Machine-learning estimates, not calculations

Task: estimate the ML-predicted r²SCAN+rVV10 result for orthorhombic Pd3B (001)/cubic Si (110) (remark: this method failed a lab check: work of separation).
Answer: interfacial work of separation 3.16 J/m²

Q: What does ML-predicted r²SCAN+rVV10 give for Pm-3m PrB6(111) on R-3m Sb2Te3(0001) (remark: this method failed a lab check: work of separation)?
A: The interfacial work of separation is 0.41 J/m².

Task: estimate the ML-predicted r²SCAN+rVV10 result for β-WP2 (111)/TiSi2 (021) [Cmcm].
Answer: interfacial work of separation 2.46 J/m²

Task: estimate the ML-predicted r²SCAN+rVV10 result for P-6m2 NbN(10-11) on P4/nmm CaHI(001) (remark: this method failed a lab check: work of separation).
Answer: interfacial work of separation 0.79 J/m²

Q: What does ML-predicted r²SCAN+rVV10 give for trigonal CuScS2 (11-20)/stannite Cu2CdSnTe4 (001)?
A: The interfacial work of separation is 0.98 J/m².

Task: estimate the ML-predicted r²SCAN+rVV10 result for trigonal CaZn2P2 (0001)/hexagonal CdS (10-10).
Answer: interfacial work of separation 0.93 J/m²

Task: estimate the ML-predicted r²SCAN+rVV10 result for Immm Li2PdO2(011) on Fd-3m Ge(111).
Answer: interfacial work of separation 0.58 J/m²

Task: estimate the ML-predicted r²SCAN+rVV10 result for hexagonal Hf (10-10)/hexagonal Ti2GaC (0001).
Answer: interfacial work of separation 3.92 J/m²

Q: What does ML-predicted r²SCAN+rVV10 give for cubic LaPt2 (110)/hexagonal Zr5Si3 (10-10)?
A: The interfacial work of separation is 3.97 J/m².

Task: estimate the ML-predicted r²SCAN+rVV10 result for Pd (001)/rock salt-structured KCl (001) (remark: this method failed a lab check: a work of adhesion's change between two substrates).
Answer: interfacial work of separation 0.56 J/m²

Task: estimate the ML-predicted r²SCAN+rVV10 result for tetragonal Nb5Te4 (100)/γ-Sr2GeSe4 (010) (remark: this method failed a lab check: work of separation).
Answer: interfacial work of separation 0.6 J/m²

Q: What does ML-predicted r²SCAN+rVV10 give for Pnma PdGe(111) on P63/mmc Pm(0001)?
A: The interfacial work of separation is 3.16 J/m².